| formula | space group | system | method | remark | electron affinity [eV] |
|---|---|---|---|---|---|
| CaAl2O4 | Cmcm | (100)-oriented surface, from the bulk band edges | ML-r²SCAN | - | -0.1 |
| PrAgOS | P4/nmm | (102)-oriented surface, from the bulk band edges | ML-r²SCAN | 4f levels left out | 3.1 |
| C5H4BaN2O5 | P-1 | (010)-oriented surface, from the bulk band edges | ML-r²SCAN | - | 2.5 |
| SbCoO4 | Cccm | (011)-oriented surface, from the bulk band edges | ML-r²SCAN | - | 6.4 |